Rough figures, taken from calculations and perturbed at random

{"compound": "polar orthorhombic HfO2", "system": "substitutional N on the O sublattice next to Ta on the Hf site", "method": "approximate HSE06", "remark": "some electrons of N_O–Ta_Hf(-5) may be the host's own; N_O–Ta_Hf(-5) may not be converged; some electrons of Ta_Hf(-4) may be the host's own", "binding energy for N_O(-1) + Ta_Hf(-4) → N_O–Ta_Hf(-5) [eV]": -0.7}